ML-DFT-r2SCAN predicts that Heusler GaVNi2 (111) has a work function of 4.82 eV.
ML-DFT-r2SCAN gives Sc2MgCrC (103) (No. 123) a work function of 3.42 eV.
ML-DFT-r2SCAN gives SrMg5Al2 (010) (No. 71) a work function of 3.41 eV.
ML-DFT-r2SCAN gives Sc7Nb2N8 (11-20) (No. 187) a work function of 3.13 eV.